Estimates from a network trained on simulations for materials that may not exist.

orthorhombic Tb₁₀In₆Bi₅ (space group Cmmm, #65) was studied in ML-r²SCAN+rVV10 (remark: 4f levels left out), where its estimated band gap equals 0.00 eV.